# Learned estimates of DFT results (not first-principles results)

When V_O migration in MgCo₂O₄ [Fd3̄m, #227] (ion charge: -2, path: the easiest) is calculated with ML-r2SCAN on a learned potential's paths, the activation energy for migration is 1.5 eV. We ran ML-r2SCAN+rVV10 on P6/mmm TiB2(0001) on P63/mmc Ti2AlC(0001) (remark: this method failed a lab check) and found that its work per unit area to separate the interface into two free surfaces is 7.0 J m-2. When the Ba₂CaAg₆O₁₂ (101) surface [Pnma, #62] is calculated with ML-r2SCAN+rVV10, the ionization potential (IP) is 5.1 eV. When V on Cu's site in CuAlTe2 [I-42d] is calculated with ML-DD-RSH-CAM (remark: further charges may be stable), the charge-state transition level (0/+1) referenced to the VBM is 1.8 eV. We ran ML-r2SCAN+rVV10 on Sn₁₃H₉NO₃ [P1̄, #2] and found that its effective mass of electrons is 0.5 mₑ. When Ge/Zn0.1875Mg0.8125S0.75Se0.25 on GaAs(110) is calculated with ML-HSE06 + SOC (remark: this method failed a lab check), the conduction band lineup (second layer measured from the first layer) is 0.3 eV. When the Ca₄Sb₂O (103) surface [I4/mmm, #139] (from the bulk band edges) is calculated with ML-hybrid DFT (HSE06), the ionization potential (IP) is 2.5 eV. We ran ML-DFT (r2SCAN) on KRhP₂S₇ [P1̄, #2] (at 300 K) and found that its isotopically pure lattice thermal conductivity is 0.8 W m⁻¹ K⁻¹.